Machine-learning estimates, not calculations

When interstitial Ni (Niᵢ) diffusion in ZnO (zinc oxide) (1+ charge state) is calculated with ML-predicted HSE, the migration barrier is 0.4 eV.

We ran ML-estimated r²SCAN on interstitial As (Asᵢ) diffusion in YOF (R3̄m) (rhombohedral, 5+ charge state) and found that its migration barrier is 2.3 eV.

When diffusion of P-site F via P vacancies in GaP (gallium phosphide) (1+ charge state) is calculated with ML-predicted r²SCAN, the migration barrier is 2.66 eV.

When interstitial Co (Coᵢ) diffusion in ZrO₂ (zirconium oxide) (P2₁/c) (monoclinic, neutral charge state) is calculated with ML-HSE, the migration barrier is 1.88 eV.

When interstitial Zr (Zrᵢ) diffusion in WSe₂ (tungsten selenide) (P6₃/mmc) (bulk 2H, 2+ charge state) is calculated with estimated r²SCAN, the migration barrier is 1.73 eV.

When interstitial As (Asᵢ) diffusion in GeO₂ (P3₁21) (α-quartz, 1+ charge state) is calculated with ML-estimated HSE, the migration barrier is 0.89 eV.

We ran ML-predicted r²SCAN on interstitial Ti (Tiᵢ) diffusion in ordered In₀.₅Ga₀.₅As (P4̄m2) (ordered zinc-blende, 4+ charge state) and found that its migration barrier is 1.51 eV.

We ran ML-predicted r²SCAN on P migration by the interstitial mechanism in SiC (F-43m) (3C, charge -1) and found that its migration barrier is 1.57 eV.

We ran estimated r²SCAN on Cr migration by the interstitial mechanism in Si (Fd-3m) (diamond-cubic, charge 0) and found that its migration barrier is 1.01 eV.

We ran surrogate r²SCAN on interstitial Sb (Sbᵢ) diffusion in Sc₂O₃ (scandium oxide) (Ia3̄) (bixbyite, 1+ charge state) and found that its migration barrier is 1.17 eV.

When interstitial Si (Siᵢ) diffusion in TiO₂ (titanium oxide) (I4₁/amd) (anatase, 2+ charge state) is calculated with ML-estimated r²SCAN, the migration barrier is 1.31 eV.

When interstitial Sn (Snᵢ) diffusion in ZnTe (zinc telluride) (neutral charge state) is calculated with ML-HSE, the migration barrier is 0.74 eV.

We ran estimated r²SCAN on C migration by the interstitial mechanism in Al2O3 (C2/m) (θ-phase, charge +4) and found that its migration barrier is 1.69 eV.

When interstitial Sn (Snᵢ) diffusion in La₂O₃ (lanthanum oxide) (P3̄m1) (hexagonal, 2+ charge state) is calculated with ML-predicted r²SCAN, the migration barrier is 1.25 eV.

When interstitial Se (Seᵢ) diffusion in GaN (gallium nitride) (2+ charge state) is calculated with ML-estimated r²SCAN, the migration barrier is 1.17 eV.

When Mo migration by the interstitial mechanism in AlAs (F-43m) (zinc-blende, charge 0) is calculated with ML-r²SCAN, the migration barrier is 1.52 eV.

When Fe migration by the interstitial mechanism in GaAs (F-43m) (zinc-blende, charge +2) is calculated with surrogate r²SCAN, the migration barrier is 0.57 eV.

We ran ML-r²SCAN on diffusion of Pt-site Ga via Pt vacancies in Pt and found that its migration barrier is 1.25 eV.

When interstitial Pd (Pdᵢ) diffusion in CdTe (cadmium telluride) (2+ charge state) is calculated with ML-estimated r²SCAN, the migration barrier is 0.67 eV.

We ran ML-estimated r²SCAN on interstitial Cr (Crᵢ) diffusion in SnO₂ (tin oxide) (P4₂/mnm) (rutile, 2+ charge state) and found that its migration barrier is 0.91 eV.

We ran ML-estimated r²SCAN on diffusion of Ge-site I via Ge vacancies in Ge (2+ charge state) and found that its migration barrier is 1.6 eV.

We ran estimated r²SCAN on interstitial Pt (Ptᵢ) diffusion in InP (indium phosphide) (2+ charge state) and found that its migration barrier is 1.05 eV.

When interstitial As (Asᵢ) diffusion in Y₂O₃ (yttrium oxide) (Ia3̄) (bixbyite, 1+ charge state) is calculated with ML-r²SCAN, the migration barrier is 1.06 eV.

When diffusion of Ti-site Mn via Ti vacancies in Ti (P6₃/mmc) (hcp) is calculated with ML-estimated r²SCAN, the migration barrier is 0.73 eV.

When Zr migration by the vacancy mechanism in Ag (Fm-3m) (fcc, on Ag's site, paired with a vacancy of Ag) is calculated with ML-predicted r²SCAN, the migration barrier is 0.71 eV.

When interstitial Sn (Snᵢ) diffusion in ZnS (zinc sulfide) (F4̄3m) (zinc-blende, 1+ charge state) is calculated with surrogate r²SCAN, the migration barrier is 0.89 eV.

We ran ML-estimated r²SCAN on Ni migration by the interstitial mechanism in YF3 (Pnma) (orthorhombic, charge +1) and found that its migration barrier is 1.24 eV.

When Ag migration by the interstitial mechanism in SiGe (F-43m) (ordered zinc-blende, charge 0) is calculated with surrogate HSE, the migration barrier is 0.5 eV.

We ran estimated r²SCAN on diffusion of Si-site In via Si vacancies in NiSi (nickel silicide) (Pnma) (orthorhombic) and found that its migration barrier is 1.84 eV.

When diffusion of Co-site vanadium via Co vacancies in Co (P6₃/mmc) (hcp) is calculated with ML-estimated r²SCAN, the migration barrier is 0.8 eV.

We ran ML-HSE on Lu migration by the interstitial mechanism in C (Fd-3m) (diamond-cubic, charge +3) and found that its migration barrier is 2.87 eV.

We ran ML-estimated r²SCAN on C migration by the vacancy mechanism in Rh (Fm-3m) (fcc, on Rh's site, paired with a vacancy of Rh) and found that its migration barrier is 1.26 eV.